Every entry in this file is a machine-learned estimate of what the listed functional would return, not a calculated or measured result. Some random noise has been added.

Evaluating the Eb (positive if bound) for neutral defects for a defect pair of a substitutional calcium dopant and interstitial tungsten in α-Ge with surrogate HSE06 gives 2.2 eV.
In this work, the binding energy for neutral defects (isolated defects minus complex) for the (Zn_Si + Mo_i) complex in Si at the surrogate HSE06 level is 2.45 eV.
For reference, the surrogate HSE06 total complex binding energy (summed formation energies of the neutral constituents minus that of the neutral cluster) for a vacancy decorated with two Mg and two P on adjacent substitutional sites in Ge is 5.4 eV.
The binding energy (positive if they attract) (between neutral defects) that surrogate HSE06 assigns to the Se–Zr complex (Se$_\text{Ge}$–Zr$_\text{i}$) in zinc blende Si$_{0.5}$Ge$_{0.5}$ (an ordered alloy) is about 1.1 eV.
The surrogate HSE06 value of the binding energy (positive if they attract) (between neutral defects) for Pt at a substitutional site complexed with Co at a substitutional site (Pt_Ge–Co_Ge) in diamond-cubic Ge (Fd-3m) is about 0.4 eV.
The surrogate HSE06 data give the binding energy (positive if they attract) (between neutral defects) for a complex of substitutional Bi on the Si site and substitutional Y on the Ge site (BiSi–YGe) in zinc-blende Si0.5Ge0.5 (compositionally ordered alloy) as 2.54 eV.
Based on surrogate HSE06, the sequential binding energy (energy with which the preformed neutral cluster holds one further neutral interstitial) for a dopant-vacancy complex of composition N4V in α-germanium after capturing interstitial Cl is estimated at 3.18 eV.
Entry for the B_Si-S_Si complex in zincblende SiGe (F4̄3m, ordered alloy structure): surrogate HSE06 binding energy (positive if they attract) (between neutral defects) = about 1.5 eV.
If surrogate HSE06 is used for the manganese interstitial neighboring the nickel interstitial in diamond-cubic Ge (Fd-3m), the resulting complex binding energy for neutral defects (isolated defects minus complex) is 1.0 eV.
For the pair binding energy (energy cost of separating the pair) for neutral defects for a substitutional Mn impurity adjacent to a substitutional vanadium impurity in diamond cubic Si (Fd-3m, #227), the surrogate HSE06 value is 3.0 eV.
Method: surrogate HSE06; property: stepwise interstitial binding energy; structure: an interstitial Cr atom bound to a vacancy decorated with two N on adjacent substitutional sites in diamond cubic Si (Fd-3m) (remark: all defects neutral); value: 1.7 eV.
